Surrogate-model predictions

ML-predicted r²SCAN+rVV10 predicts that R-3c LaAlO3 (01-12) covered by P-3m1 CaI2 (0001) has a W_sep of 0.3 J/m2.